A fitted model's guesses for known or invented materials (not calculations)

ordered GaSb₀.₅As₀.₅(1 0 0) in P4₁2₁2, #92
functional: ML-r2SCAN+rVV10
ionization energy: 4.95 eV

Pa₃RbO₈ in P3̄m1, #164
functional: ML-HSE06
estimated energy band gap: 4.34 eV

FeGaGdSmSi₄(0 0 1) in P1̄, #2
functional: ML-r2SCAN
E_vac − EF: 4.28 eV

SrRuO₃ (SRO) in P2₁/m, #11
functional: ML-r2SCAN
average linear thermal expansivity at room temperature: 7.7 ppm/°C

a-MgHfSiON (43.6 at.% Mg, 4.1 at.% Hf, 4.1 at.% Si, 24.1 at.% O and 24.1 at.% N)
functional: ML-r2SCAN with HSE06's shift
remark: a learned potential made the glass; this method failed a lab check
estimated Tauc gap: 3.14 eV

Pt₃Sn(111) bonded to tetragonal zirconia-type hafnium oxide (101)
functional: ML-r2SCAN+rVV10
remark: this method failed a lab check
interfacial work of separation: 0.97 J m⁻²

Al₄Ge₂IrOs₂ in R3̄m, #166
functional: ML-r2SCAN
estimated energy band gap: 0.00 eV

tetragonal yttrium tetraboride (100) on an orthorhombic Ba₂ZnAs₂(010) substrate
functional: ML-r2SCAN+rVV10
remark: this method failed a lab check
interfacial work of separation: 1.51 J m⁻²

Co₂₅La₃Ba₃Si₂₇ in P1̄, #2
functional: ML-r2SCAN
shear modulus G: 79 GPa

H₂MgSnSe₄ in I4̄, #82, Ag_Se, in the growth that favours it most
functional: ML-r2SCAN with HSE06 band edges
remark: further charges may be stable
defect formation energy at mid-gap: 1.74 eV

amorphous Zn43Sr36Sn15Ga6 oxide
functional: ML-r2SCAN+rVV10
remark: a learned potential made the glass
elastic modulus (E): 76 GPa

a-AlGeSe (atomic ratio Al:Ge:Se = 20:50:30)
functional: ML-r2SCAN+rVV10
remark: a learned potential made the glass
elastic modulus (E): 66 GPa

Hf₅MnN₆ in C2/m, #12, neutral V_N, N-rich
functional: ML-r2SCAN
defect formation enthalpy ΔHf: 3.42 eV

cubic rubidium bromide (100)/cubic copper vanadium selenide (100) heterojunction
functional: ML-r2SCAN+rVV10 with HSE06 band edges
valence band offset (RbBr relative to Cu₃VSe₄): -1.92 eV

PdZn₂F₈ in C2/m, #12
functional: ML-r2SCAN+rVV10
compression modulus: 81 GPa

β-magnesium sulphate(1 0 0), from the bulk band edges
functional: ML-HSE06
ionization energy: 9.68 eV

amorphous tin barium oxide (Ba/(Sn+Ba) = 0.28)
functional: ML-r2SCAN+rVV10
remark: a learned potential made the glass
formation energy E_f: -2.04 eV atom⁻¹

Ru2HfGa in Fm-3m, (110) surface
functional: ML-r2SCAN
E_vac − EF: 4.40 eV

amorphous hafnium lanthanum strontium indium oxide (La/(Hf+La+Sr+In) = 0.33, Sr/(Hf+La+Sr+In) = 0.15, In/(Hf+La+Sr+In) = 0.05)
functional: ML-r2SCAN+rVV10
remark: a learned potential made the glass
mass density ρm: 7.36 g cm⁻³

GaSe2 in P1, interstitial H, in the growth that favours it most
functional: ML-r2SCAN+rVV10 with HSE06 band edges
remark: further charges may be stable
defect formation energy at mid-gap: 1.14 eV

AgTi–a-Al₂O₃ interface
functional: ML-r2SCAN
remark: a learned potential made the glass; this method failed a lab check
gate electrode EWF: 3.83 eV

orthorhombic yttrium scandate (100) on a monoclinic niobium diantimonide (201̄) substrate
functional: ML-r2SCAN+rVV10
remark: this method failed a lab check
interfacial work of separation: 0.88 J m⁻²

MnNb₂O₆ (manganese niobate) in P4₂/mnm, #136, (1 0 0)-oriented surface
functional: ML-r2SCAN+U
ionization energy: 6.62 eV

VAg₂LiO₄ in P3m1, #156
functional: ML-HSE06
clamped-ion dielectric permittivity ε(∞): 4.28

a-Al₀.₇B₀.₃O₁.₂₉N₀.₁₄ in contact with gallium nitride
functional: ML-r2SCAN with hybrid band edges
remark: a learned potential made the glass; this method failed a lab check
conduction band offset (Al₀.₇B₀.₃O₁.₂₉N₀.₁₄ relative to GaN): 3.14 eV

cubic cadmium sulfide (110)/orthorhombic iron diselenide (001) heterojunction
functional: ML-r2SCAN+rVV10 with HSE06 band edges
valence band offset (CdS relative to FeSe₂): -1.05 eV

PbRb₂GeO₄(0 0 1) in Pmmn, #59
functional: ML-r2SCAN
ionization energy: 4.13 eV

WPd–a-Al₂O₃ interface
functional: ML-r2SCAN
remark: a learned potential made the glass; this method failed a lab check
gate electrode EWF: 4.57 eV

Pt₂Pd₃Ni₂Nb(1 1 4) in I4/mmm, #139
functional: ML-r2SCAN
E_vac − EF: 4.97 eV

amorphous Zn41Ga24Zr19In16 oxide
functional: ML-r2SCAN+rVV10
remark: a learned potential made the glass
elastic modulus (E): 106 GPa

Ba4SrLa3Pu4O24 in P312, (10-11) surface, from the bulk band edges
functional: ML-HSE06
ionization energy: 6.43 eV

MgAl₂O₄ (magnesium aluminum oxide) in Fd3̄m, #227, Na_Mg
functional: ML-DD-RSH-CAM
remark: further charges may be stable
trap level Et − Ev (0/-1): 2.91 eV